{"formula": "monolayer MoSi2N4 on Co(0001)", "xc": "ML-r2SCAN+rVV10", "unrelaxed work of separation [J/m²]": 0.46}
{"formula": "amorphous Si83Ca17 oxynitride with 59% N", "xc": "ML-r2SCAN with HSE06's shift", "remark": "a learned potential made the glass; this method failed a lab check", "predicted Tauc gap [eV]": 4.97}
{"formula": "IrCuGa2", "sg": "P4/mmm", "xc": "ML-r2SCAN+rVV10", "shear modulus [GPa]": 52}
{"formula": "MgLaFeMoO6", "sg": "P21", "case": "La–Mg antisite pair, charge: 0", "xc": "ML-r2SCAN+U", "energy to exchange two nearby atoms [eV]": 2.03}
{"formula": "I4/mmm Pt2Si(100) on Pnma NiGe(011)", "xc": "ML-r2SCAN+rVV10", "remark": "this method failed a lab check", "work of separation [J/m²]": 2.50}
{"formula": "melt-quenched amorphous AlLaYHfOx (Al:La:Y:Hf = 45:30:14:11)", "xc": "ML-r2SCAN meta-GGA", "remark": "a learned potential made the glass", "static dielectric constant": 16.3}
{"formula": "La2InAlTa2O10", "sg": "C2/c", "case": "for T = 300 K", "xc": "ML-r2SCAN meta-GGA", "isotopically pure lattice thermal conductivity [W/(m K)]": 1.88}
{"formula": "barium aluminum arsenide Ba3AlAs3", "sg": "Cmce", "case": "C_As center", "xc": "an ML model of the study of a defect (r2SCAN+rVV10, against HSE06's band edges)", "remark": "further charges may be stable", "defect's formation energy in mid-gap, under the growth that favours it [eV]": 2.17}
{"formula": "Zn2Cu4As3Se12", "sg": "Cm", "xc": "ML-r2SCAN meta-GGA", "bulk modulus [GPa]": 34.8}
{"formula": "barium silver hafnium fluoride BaAg2HfF8", "sg": "P2/m", "xc": "ML-r2SCAN meta-GGA", "electronic permittivity": 2.54}
{"formula": "Zn0.25Cd0.75S0.3125Te0.6875/CdSeTe (Te content 31.25%) heterojunction (substrate: InAs(110))", "xc": "ML-HSE06 with spin–orbit coupling", "remark": "this method failed a lab check", "electron barrier from the first layer into the second [eV]": -0.28}
{"formula": "cobalt silicide CoSi64", "sg": "P-43m", "xc": "ML-r2SCAN meta-GGA", "plasma frequency [eV]": 1.42}
{"formula": "scandium oxide Sc3O", "sg": "Cmcm", "case": "(001) face", "xc": "ML-r2SCAN meta-GGA", "surface energy [J/m²]": 1.36}
{"formula": "Pt3Sn(111) on top of YAlO3(100) (orthorhombic perovskite type)", "xc": "ML-r2SCAN+rVV10 with HSE06 band edges", "electron barrier [eV]": 3.87}
{"formula": "bismuth gallium oxide BiGaO3", "sg": "P-1", "case": "neutral V_O center, O-rich conditions", "xc": "ML-r2SCAN meta-GGA", "formation energy [eV]": 3.77}
{"formula": "Si0.75Ge0.125Sn0.125/Zn0.8125Mg0.1875S0.1875Se0.8125 heterojunction (substrate: GaAs0.875Sb0.125(110))", "xc": "ML-HSE06 with spin–orbit coupling", "remark": "this method failed a lab check", "electron barrier from the first layer into the second [eV]": 0.19}
{"formula": "Pt3Sn(111)–ML GeS interface", "xc": "ML-r2SCAN+rVV10", "unrelaxed work of separation [J/m²]": 1.75}
{"formula": "melt-quenched amorphous TeAlOx (Te:Al = 54:46)", "xc": "ML-r2SCAN+rVV10", "remark": "a learned potential made the glass", "formation energy [eV/atom]": -1.95}
{"formula": "PbY2S4", "sg": "Pnma", "xc": "ML-r2SCAN meta-GGA", "hole mass [m_e]": 1.57}
{"formula": "lithium radium nitride Li4RaN2", "sg": "I41/amd", "case": "(116) face", "xc": "ML-r2SCAN meta-GGA", "ionization energy [eV]": 2.28}
{"formula": "InAlN (In content 12.5%)/Mg0.25Cd0.0625Zn0.6875O heterojunction (substrate: Al0.3125Ga0.6875N(0001))", "xc": "ML-HSE06 with spin–orbit coupling", "remark": "this method failed a lab check", "electron barrier from the first layer into the second [eV]": -0.87}
{"formula": "melt-quenched amorphous ZnInTaOx (Zn:In:Ta = 63:23:14)", "xc": "ML-r2SCAN with HSE06's shift", "remark": "a learned potential made the glass; this method failed a lab check", "predicted Tauc gap [eV]": 2.84}
{"formula": "ScAg2Ge3", "sg": "C2/m", "xc": "ML-r2SCAN meta-GGA", "plasma frequency [eV]": 3.72}
{"formula": "double-layer GeTeSe", "xc": "ML-r2SCAN+rVV10", "remark": "this method failed a lab check", "work of separation [J/m²]": 0.286}